These calculated values have been blurred a little, so none is exact.

If you need the E_seg (bulk → site) for Ga_Si at the a-Ti0.50(Si,Ge)0.50/Si0.5Ge0.5 contact (sample 2, plane 2, site 2, neighbors: 1 Ti, 2 Ge, 2 Si), approximate r2SCAN (Ansatz, unrelaxed, k points: 4) gives -0.40 eV.
In the case of Ga_Si at the a-Co0.50Si0.50/Si contact (sample 1, plane 2, site 4, neighbours: 2 Co, 3 Si), the E_seg (bulk → site) from approximate HSE06 (Ansatz, unrelaxed, k points: 2, spin: True) is -0.79 eV.
The predicted E_seg (bulk → site) for B_Si at the a-Ti0.50(Si,Ge)0.50/Si0.5Ge0.5 contact (sample 13, plane 2, site 1, neighbours: 1 Ge, 3 Si), using approximate r2SCAN (VASP, unrelaxed, k points: 2), is 0.04 eV.
For the E_seg (bulk → site) of the As-on-Si substitution with 6 Ti and 3 Si neighbours in the film of the a-Ti0.50Si0.50-on-Si contact (site 9, sample 1), approximate HSE06 (Ansatz, unrelaxed, k points: 2) yields -0.57 eV.
